| Crystal | Symmetry | Functional | Volume-normalized absorption cross section of a small nanosphere in water (400–700 nm) [μm²/μm³] |
|---|---|---|---|
| tetragonal Ba₂CaGeO | P4/mmm | ML-DFT-r2SCAN | 15.7 |
| tetragonal HfTi₂CuN | P4/mmm | ML-DFT-r2SCAN | 15.1 |
| orthorhombic Y₄RhPd₃ | Pmm2 | ML-DFT-r2SCAN | 19.1 |
| rhombohedral Ca₄Ni₅Sn₆ | R3m | ML-DFT-r2SCAN | 20.4 |
| hexagonal Ca₂AgAu₆In | P6₃/m | ML-DFT-r2SCAN | 27.2 |
| rhombohedral MgSb₄Te₄ | R3̄m | ML-r2SCAN+rVV10 | 7.70 |
| TiNb2Te6 | C2/m | ML-DFT-r2SCAN | 13.8 |
| cubic Zr₆ZnMo | Pm3̄ | ML-DFT-r2SCAN | 13.7 |
| cubic ordered YTe₀.₂₅S₀.₇₅ | Pn3̄m | ML-r2SCAN+rVV10 | 50.4 |
| VPt2TeSe | Pnma | ML-r2SCAN+rVV10 | 13.2 |
| monoclinic Ti₂CuAs₂ | C2/m | ML-DFT-r2SCAN | 13.9 |
| Y6As2Te3Tl | C2/m | ML-r2SCAN+rVV10 | 13.7 |
| trigonal Ti₂Al | P321 | ML-DFT-r2SCAN | 14.0 |
| tetragonal Mg₂Rh₅ZnC₂ | P4/mbm | ML-DFT-r2SCAN | 17.9 |
| LaFe2Al4Ge | P4/nmm | ML-DFT-r2SCAN | 13.8 |
| cubic GdBi₂O₄ | Fd3̄m | ML-r2SCAN+U | 4.55 |
| monoclinic K₃In₇ | C2/m | ML-DFT-r2SCAN | 14.1 |
| orthorhombic Al₂PtRh₅ | Pbam | ML-DFT-r2SCAN | 12.3 |
| Ti4Sn3Si | P21/m | ML-DFT-r2SCAN | 14.0 |
| monoclinic Ti₈NbBi₂ | C2/m | ML-DFT-r2SCAN | 12.1 |
| Ti2V3Mo4 | P-3m1 | ML-DFT-r2SCAN | 10.7 |
| tetragonal SrAgLa₆ | P4/mmm | ML-DFT-r2SCAN | 20.9 |
| hexagonal RhPdIn | P6̄2m | ML-DFT-r2SCAN | 19.2 |
| tetragonal ScAu₂Ir₅ | I4/mmm | ML-DFT-r2SCAN | 10.1 |
| monoclinic ordered Mg₀.₅Zn₁.₅Rh | P2₁/m | ML-DFT-r2SCAN | 19.6 |
| tetragonal SrCuSi₃ | I4mm | ML-DFT-r2SCAN | 10.7 |
| Al3V12Cr3B2Ru7 | C2/m | ML-DFT-r2SCAN | 7.83 |
| hexagonal ThMg₃ | P6₃/mmc | ML-DFT-r2SCAN | 19.2 |
| cubic Ba₁₂CaAg₆ | Im3̄ | ML-DFT-r2SCAN | 47.4 |
| YCu6Zn2 | C2/m | ML-DFT-r2SCAN | 23.4 |
| TaCr2 | Fd-3m | ML-DFT-r2SCAN | 7.79 |
| orthorhombic CaYMo₂B₄ | Amm2 | ML-DFT-r2SCAN | 14.7 |